Crystal; Method; Valence band offset Ev(film) − Ev(substrate) [eV]
cubic BaF2 (111) on hexagonal MoTe2 (0001); ML-r²SCAN+rVV10 with HSE06 band edges; -4.0
rhombohedral KYS2 (10-14) on cubic ScAuSn (110); ML-r²SCAN+rVV10 with HSE06 band edges; -2.8
tetragonal La2O2Te (101) on tetragonal ZnSnP2 (110); ML-r²SCAN+rVV10 with HSE06 band edges; 0.7
P-3m1 CaI2(0001) on P4/nbm BaAl2Te4(100); ML-r²SCAN+rVV10 with HSE06 band edges; -1.3
tetragonal AgYTe2 (101) on rhombohedral GeTe (11-20); ML-r²SCAN+rVV10 with HSE06 band edges; -0.6
rhombohedral Bi2GeTe4 (0001) on cubic CaO (100); ML-r²SCAN+rVV10 with HSE06 band edges; 0.5
Pnma TcP3(100) on Fm-3m CdF2(111); ML-r²SCAN+rVV10 with HSE06 band edges; 4.2
Cmc21 Ca3Ti2O7(100) on P-3m1 CaMg2Bi2(01-11), fit 2; ML-r²SCAN+rVV10 with HSE06 band edges; -4.1
cubic Ca3SnO (110) on cubic InP (100), coincidence cell 2; ML-r²SCAN+rVV10 with HSE06 band edges; 1.4
cubic Ca3SnO (110) on cubic KCl (110); ML-r²SCAN+rVV10 with HSE06 band edges; 6.1
zircon-type HfSiO4 (101) on cubic GeTe (110); ML-r²SCAN+rVV10 with HSE06 band edges; -3.5
monoclinic As2Te3 (100) on tetragonal BaO2 (110), coincidence cell 2; ML-r²SCAN+rVV10 with HSE06 band edges; 0.7